Estimates for ideal, clean interfaces

cubic LaRh2 (111)/hexagonal Cd (0001) interface by ML-estimated r²SCAN+rVV10 -> separation work 2.25 J m-2
cubic K3AuO (110)/trigonal AlAsO4 (01-12) interface by ML-estimated r²SCAN+rVV10 -> separation work 1.63 J m-2
hexagonal Pt2Si3 (0001)/monoclinic HfSe3 (10-1) interface by ML-estimated r²SCAN+rVV10 (remark: this method failed a lab check: work of separation) -> separation work 1.35 J m-2
Ga (010)/FeB-structured ZrSi (210) by ML-estimated r²SCAN+rVV10 (remark: this method has passed no lab check, and failed one on pairs that react) -> ideal work of separation (W_sep) 2.05 J m-2
tetragonal Pa (110)/tetragonal FePd (101) interface by ML-estimated r²SCAN+rVV10 -> separation work 3.95 J m-2
Fdd2 Au2O3(100) on R-3m Ca2AsI(0001) by ML-estimated r²SCAN+rVV10 -> separation work 0.35 J m-2
orthorhombic Y3TaO7 (110)/orthorhombic ThS2 (001) interface by ML-estimated r²SCAN+rVV10 -> separation work 1.6 J m-2
rhombohedral Bi (01-15)/tetragonal Mo2N (101) interface by ML-estimated r²SCAN+rVV10 -> separation work 2.59 J m-2
cubic Cu3Au (111)/tetragonal CuAu (110) interface by ML-estimated r²SCAN+rVV10 -> separation work 2.85 J m-2
Fm-3m KI(100) on F-43m GaN(100) by ML-estimated r²SCAN+rVV10 -> separation work 0.49 J m-2
hexagonal WC (11-20)/rhombohedral Bi3Se4 (0001) interface by ML-estimated r²SCAN+rVV10 -> separation work 1.97 J m-2
cubic TiIr3 (100)/tetragonal TiAl (001) interface by ML-estimated r²SCAN+rVV10 -> separation work 7.49 J m-2
cubic NiAl (110)/rhombohedral SmSI (0001) interface by ML-estimated r²SCAN+rVV10 (remark: this method failed a lab check: work of separation) -> separation work 0.26 J m-2
orthorhombic YGe3 (001)/rhombohedral CsICl2 (11-20) interface by ML-estimated r²SCAN+rVV10 (remark: this method failed a lab check: work of separation) -> separation work 0.72 J m-2
orthorhombic CoB (110)/hexagonal AlB2 (10-12) interface by ML-estimated r²SCAN+rVV10 -> separation work 4.08 J m-2
I-42d CuGaSe2(101) on P-3m1 Tm2O2S(0001) by ML-estimated r²SCAN+rVV10 -> separation work 0.44 J m-2
monoclinic Ni3Sn4 (001)/tetragonal AgGaS2 (101) interface by ML-estimated r²SCAN+rVV10 (remark: this method failed a lab check: work of separation) -> separation work 1.08 J m-2
hexagonal Be (10-11)/cubic Nb3Au (110) interface by ML-estimated r²SCAN+rVV10 -> separation work 4.3 J m-2
cubic Cs (110)/tetragonal Pd4S (001) interface by ML-estimated r²SCAN+rVV10 -> separation work 1.38 J m-2
hexagonal Re (10-10)/monoclinic LaNbO4 (110) interface by ML-estimated r²SCAN+rVV10 (remark: this method failed a lab check: work of separation) -> separation work 1.27 J m-2
C2/m TaSb2(10-1) on P63/mmc Sc2O2S(0001) by ML-estimated r²SCAN+rVV10 (remark: this method failed a lab check: work of separation) -> separation work 0.25 J m-2
hexagonal MoSe2 (0001)/trigonal ZrS2 (0001) interface by ML-estimated r²SCAN+rVV10 -> separation work 0.33 J m-2
hexagonal Pd2Si (11-21)/orthorhombic PbBr2 (001) interface by ML-estimated r²SCAN+rVV10 (remark: this method failed a lab check: work of separation) -> separation work 0.57 J m-2
trigonal Sb2Te (0001)/cubic InP (111)B interface by ML-estimated r²SCAN+rVV10 (remark: this method failed a lab check: work of separation) -> separation work 0.38 J m-2
Ccce AuSn4(001) on Fm-3m PtIn2(111) by ML-estimated r²SCAN+rVV10 -> separation work 1.23 J m-2
Fm-3m Au(100) on P-421c Pd4Se(001) by ML-estimated r²SCAN+rVV10 -> separation work 2.87 J m-2
cubic TiIr3 (100)/orthorhombic MoO3 (100) interface by ML-estimated r²SCAN+rVV10 (remark: this method failed a lab check: work of separation) -> separation work 2.11 J m-2
tetragonal Cr5B3 (101)/rhombohedral RbHoSe2 (10-14) interface by ML-estimated r²SCAN+rVV10 (remark: this method failed a lab check: work of separation) -> separation work 1.54 J m-2
hexagonal MoP (0001)/cubic Na2Se (110) interface by ML-estimated r²SCAN+rVV10 (remark: this method failed a lab check: work of separation) -> separation work 1.31 J m-2
hexagonal CaAgP (0001)/rhombohedral Ba2NF (01-12) interface by ML-estimated r²SCAN+rVV10 -> separation work 1.23 J m-2
Cr (110)/litharge-structured SnO (001) by ML-estimated r²SCAN+rVV10 (remark: this method failed a lab check: a work of adhesion's change between two substrates) -> ideal work of separation (W_sep) 1.62 J m-2
orthorhombic CaAg (111)/cubic Xe (100) interface by ML-estimated r²SCAN+rVV10 (remark: this method failed a lab check: work of separation) -> separation work 0.14 J m-2